Values estimated by a neural network for materials that may not exist (not first-principles results):

- MgGa2GeP4 (P-42m): ML-r2SCAN+rVV10 cohesive energy 3.67 eV/atom
- InTa2MoO6 (Pmmn): ML-r²SCAN cohesive energy 6.50 eV/atom
- orthorhombic langbeinite-type K2Ca2(SO4)3: ML-r²SCAN cohesive energy 4.84 eV/atom
- Ta6Nb5Ni (Immm): ML-r²SCAN cohesive energy 7.07 eV/atom
- Sr5In (Cmcm): ML-r²SCAN cohesive energy 2.05 eV/atom
- Ti4PC3 (P63/mmc): ML-r²SCAN cohesive energy 6.70 eV/atom
- Mg3Au4Zn7 (C2/m): ML-r²SCAN cohesive energy 2.37 eV/atom
- Cu2Mn2Te5 (P21/m): ML-r2SCAN+rVV10 cohesive energy 3.33 eV/atom